{"formula": "V4SrPo9", "sg": "P4/n", "case": "neutral Po-site vacancy (v_Po), Po-rich", "xc": "ML-r2SCAN+U", "formation energy E_f [eV]": 1.4}
{"formula": "Li2CuVO4", "sg": "Imma", "case": "neutral V vacancy, V-rich", "xc": "ML-r2SCAN+U", "formation energy E_f [eV]": 7.5}
{"formula": "FeCo2Pd3", "sg": "P4/mmm", "case": "neutral Fe vacancy, Fe-rich", "xc": "ML-DFT-r2SCAN", "formation energy E_f [eV]": 1.5}
{"formula": "Pb4KSe5", "sg": "C2/m", "case": "neutral Se-site vacancy (V_Se), Se-rich", "xc": "ML-r2SCAN+rVV10", "formation energy E_f [eV]": 0.3}
{"formula": "AgScO2", "sg": "R-3m", "case": "neutral O-site vacancy (V_O), O-rich", "xc": "ML-DFT-r2SCAN", "formation energy E_f [eV]": 4.6}
{"formula": "Ge3O4Br", "sg": "C2/m", "case": "neutral Br-site vacancy (V_Br), Br-rich", "xc": "ML-DFT-r2SCAN", "formation energy E_f [eV]": 2.3}
{"formula": "ZnAuTe4", "sg": "P2/c", "case": "neutral Zn vacancy, Zn-rich", "xc": "ML-r2SCAN+rVV10", "formation energy E_f [eV]": 1.3}
{"formula": "FeMnSi", "sg": "Pnma", "case": "neutral Fe-site vacancy (V_Fe), Fe-rich", "xc": "ML-DFT-r2SCAN", "formation energy E_f [eV]": 1.6}